Predictions of a model fitted to DFT for possibly hypothetical materials

Calculations on BaLu2F8 (C2/m) with ML-DFT-r2SCAN yield an effective mass (holes) of 7.6 m_0. With ML-r²SCAN+rVV10, we obtain for rhombohedral SrSiAs2 (R3) an effective mass (holes) of 0.82 m_0. With ML-DFT-r2SCAN, we obtain for Rb2ScSb3TeSe6 (I4/m) an effective mass (holes) of 0.62 m_0. With ML-DFT-r2SCAN, we obtain for tetragonal KY(SeO4)2 (I-4) an effective mass (holes) of 6.1 m_0. With ML-r²SCAN+rVV10, we obtain for cubic Li2KTaSe4 (Fm-3m) an effective mass (holes) of 0.96 m_0. Calculations on monoclinic Ba2ZnBi2TeO9 (Cm) with ML-r²SCAN+U yield an effective mass (holes) of 2.38 m_0. Calculations on triclinic Ca2SrSi3O9 (P-1) with ML-r²SCAN+rVV10, averaged at 300 K yield a ⟨m_h*⟩ of 7.5 m_0. With ML-DFT-r2SCAN, we obtain for triclinic Cu2SiMoWO9 (P-1) an effective mass (holes) of 7.9 m_0. With ML-DFT-r2SCAN, we obtain for tetragonal SrCaZnAs2 (I4mm) an effective mass (holes) of 0.41 m_0. Calculations on monoclinic Cu4GaAl7O16 (P2/m) with ML-r²SCAN+U yield an effective mass (holes) of 6.6 m_0. Calculations on cubic Al8B4Sb3As9 (P-43m) with ML-r²SCAN+rVV10 yield an effective mass (holes) of 0.46 m_0. Calculations on Ca6GeO8 (Fm-3m) with ML-r²SCAN+U yield an effective mass (holes) of 2.45 m_0. With ML-r²SCAN+U, we obtain for trigonal Cs3PbNi2F9 (P-3m1) an effective mass (holes) of 3.05 m_0. With ML-r²SCAN+rVV10, we obtain for rhombohedral Rb6CaBr8 (R-3) an effective mass (holes) of 12.4 m_0. With ML-r²SCAN+rVV10, we obtain for triclinic C9H6N3O7Tb (P-1) an effective mass (holes) of 10.3 m_0. Calculations on triclinic GdIn13Se21 (P1) with ML-r²SCAN+rVV10 yield an effective mass (holes) of 1.85 m_0. Calculations on orthorhombic CaZnTi2N4 (Cmcm) with ML-DFT-r2SCAN yield an effective mass (holes) of 0.71 m_0. Calculations on rhombohedral AlCdGaAs2O7 (R32) with ML-DFT-r2SCAN yield an effective mass (holes) of 4.0 m_0. Calculations on orthorhombic Sr2CaSb2 (Cmc21) with ML-r²SCAN+rVV10 yield an effective mass (holes) of 0.84 m_0. With ML-r²SCAN+U, we obtain for cubic Sr2CoTiO6 (Fm-3m) an effective mass (holes) of 2.02 m_0. With ML-r²SCAN+rVV10, we obtain for rhombohedral Sr3Mg3PbS8 (R-3m) an effective mass (holes) of 1.23 m_0. Calculations on (Mg2H5I4)(IO3) (Cc) with ML-r²SCAN+rVV10 yield an effective mass (holes) of 2.10 m_0. Calculations on Na2MgO2F (P-1) with ML-r²SCAN+U yield an effective mass (holes) of 6.3 m_0. With ML-DFT-r2SCAN, we obtain for orthorhombic BaPdP2O7 (Pnma) an effective mass (holes) of 2.04 m_0. Calculations on tetragonal CsAcTe2 (P42/mbc) with ML-r²SCAN+rVV10 yield an effective mass (holes) of 0.89 m_0. With ML-DFT-r2SCAN, we obtain for Ga7P10I (P-31m) an effective mass (holes) of 0.64 m_0. Calculations on Zn12H10Cl3N3O2 (Cm) with ML-r²SCAN+rVV10 yield an effective mass (holes) of 2.38 m_0. With ML-r²SCAN+rVV10, we obtain for trigonal Ba2Hg2O2SeS (P3m1) an effective mass (holes) of 1.11 m_0. With ML-DFT-r2SCAN, we obtain for monoclinic Zn2GaAsPN5 (Pc) an effective mass (holes) of 1.22 m_0. With ML-r²SCAN+rVV10, we obtain for B20H14MnS10 (P-1) an effective mass (holes) of 13.5 m_0. Calculations on Li4CaFe3(PO4)4 (Pm) with ML-r²SCAN+U yield an effective mass (holes) of 27.2 m_0. With ML-r²SCAN+U, we obtain for triclinic Cu3TiO4 (P-1) an effective mass (holes) of 4.7 m_0.